compound  symmetry  case  method  remark  result
NiMnYGdO4(0 0 1)  P2_12_12  from the bulk band edges  ML-HSE06  -  ionization potential 4.51 eV
amorphous SiO2/HfO2 with an oxide layer of 50% B and 50% Ho  -  -  ML-r2SCAN  a learned potential made the glass; this method failed a lab check; the HfO2 is largely crystalline  threshold shift -0.237 V
ZrGeSb  Fddd  vacancy-mediated Ge self-diffusion, path: the easiest  ML-r2SCAN on a learned potential's paths  -  migration barrier 0.66 eV
HgCd7Te8  F-43m  In on Cd's site  ML-r2SCAN+rVV10 with HSE06 band edges  further charges may be stable  transition level above valence band (+1/0) 1.27 eV
FeSnF4 (iron tin fluoride)  P-1  (1 0 1)-oriented surface, from the bulk band edges  ML-HSE06  -  ionization potential 5.32 eV
Sn6O  P-31m  -  ML-r2SCAN+rVV10  -  bulk modulus 42.1 GPa
a-Ta0.9La0.1O1.75N0.44/single-layer WSe2 gate stack  -  -  ML-r2SCAN with hybrid band edges  a learned potential made the glass; this method failed a lab check  electron barrier 0.27 eV
YPS4  P21/m  -  ML-HSE06  -  predicted band gap 2.99 eV